Surrogate-model predictions

Task: estimate the ML-predicted HSE06 result for a complex of substitutional Ga on the C sublattice and substitutional Si on the C sublattice in 4H-SiC (space group P63mc).
Answer: binding energy (positive if they attract) (Ga_C(0) + Si_C(0) → Ga_C–Si_C(0)) 0.36 eV

Task: estimate the estimated HSE06 result for a complex of substitutional Re on the Hf sublattice and the Hf vacancy in monoclinic HfO2.
Answer: complex binding energy with E_F at mid-gap 2.25 eV